Surrogate-model predictions

hafnon (HfSiO₄), Ga_Hf-In_Hf
functional: ML-estimated hybrid DFT (HSE06)
binding energy (positive if they attract) (Ga_Hf(0) + In_Hf(-1) → Ga_Hf–In_Hf(-1)): 0.14 eV

4H-SiC (P6₃mc, No. 186), Au_Si-Hᵢ
functional: ML-predicted hybrid DFT (HSE06)
binding energy (positive if they attract) (between neutral defects): 3.22 eV

HfZrO4 (Pc), Ba on Zr's site next to interstitial O, an ordered alloy
functional: ML-predicted hybrid DFT (HSE06)
binding energy (positive if they attract) (Ba_Zr(-2) + O_i(-2) → Ba_Zr–O_i(-4)): 0.37 eV

InGaZnO₄ (P2/m, No. 10), Re_In-Mnᵢ, compositionally ordered alloy
functional: ML-hybrid DFT (HSE06)
remark: shallow levels aren't counted
transition level above valence band (+3/+2): 1.79 eV

ZnTe, Hf_Zn-O_Te
functional: surrogate hybrid DFT (HSE06)
remark: shallow levels aren't counted
transition level above valence band (+2/0): 1.31 eV

alpha-quartz GeO2 (P3121), N on O's site next to Ti on Ge's site
functional: ML-estimated hybrid DFT (HSE06)
binding energy (positive if they attract) (N_O(0) + Ti_Ge(0) → N_O–Ti_Ge(0)): -0.24 eV

zinc-blende AlAs (F-43m), Cl on As's site next to interstitial H
functional: ML-predicted hybrid DFT (HSE06)
binding energy (positive if they attract) (Cl_As(+2) + H_i(-1) → Cl_As–H_i(+1)): 1.6 eV

m-HfO₂, Li_Hf-Mg_Hf
functional: surrogate hybrid DFT (HSE06)
remark: shallow levels aren't counted
transition level above valence band (-1/-3): 1.72 eV

α-Al₂O₃, Cl_O-Sn_Al
functional: ML-predicted hybrid DFT (HSE06)
remark: shallow levels aren't counted
transition level above valence band (0/-2): 7.75 eV

bixbyite In₂O₃ (Ia3̄, No. 206), Li_In-Coᵢ
functional: surrogate hybrid DFT (HSE06)
remark: shallow levels aren't counted
transition level above valence band (+1/0): 1.73 eV

tetragonal ZrO₂, V_Zr-mediated Zn_Zr diffusion, q=-6
functional: ML-DFT (r2SCAN)
migration barrier: 2.58 eV

rhombohedral perovskite LaAlO₃, Mn_La-Si_Al
functional: ML-estimated hybrid DFT (HSE06)
remark: shallow levels aren't counted
transition level below conduction band (0/-1): 0.66 eV

GaN, Cd_Ga-Mnᵢ
functional: ML-predicted hybrid DFT (HSE06)
remark: shallow levels aren't counted
transition level below conduction band (+1/0): 1.02 eV

diamond-cubic Ge (Fd-3m), Ta on Ge's site next to a vacancy of Ge
functional: ML-estimated hybrid DFT (HSE06)
remark: shallow levels aren't counted
transition level above valence band (-1/-2): 0.43 eV

β-Ga₂O₃, interstitial Ga paired with a vanadium interstitial defect
functional: ML-estimated hybrid DFT (HSE06)
remark: shallow levels aren't counted
transition level above valence band (+4/+3): 2.73 eV

Si, Ag on a lattice site paired with a vanadium interstitial defect
functional: estimated hybrid DFT (HSE06)
binding energy (positive if they attract) (Fermi level at the conduction band's bottom): 1.89 eV